Machine-learning estimates, not calculations

C2/m TaAs2(20-1) on P6/mmm VB2(10-12) / ML-r2SCAN+rVV10 / work of separation 3 J m⁻²
rhombohedral Sr₂NI(112̄0) with a cubic HfRu(111) overlayer / ML-r2SCAN+rVV10 (remark: this method failed a lab check: work of separation) / work of separation 1.6 J m⁻²